compound & space group & functional & ε″ (interband, 1.5 eV) \\
\hline
Ni$_{9}$CuAl$_{2}$ & P4/mmm & ML-DFT (r2SCAN) & 31.9 \\
Ca3Fe7B2 & Immm & ML-DFT (r2SCAN) & 22.5 \\